amorphous La87Al13 oxide by ML-r²SCAN with HSE06's shift (remark: a learned potential made the glass; this method failed a lab check) → estimated Tauc gap 5.03 eV
Ni with Mn in solid solution (550 K) by ML-DFT (r2SCAN) → free energy of segregation to grain boundaries -0.21 eV
orthorhombic Ca<sub>2</sub>Pd<sub>5</sub>Zn<sub>4</sub> (space group Fmmm) by ML-DFT (r2SCAN) → shear modulus 37.9 GPa
cubic Be<sub>4</sub>HfO<sub>7</sub> (space group F-43m) by ML-DFT (r2SCAN) → estimated band gap 1.23 eV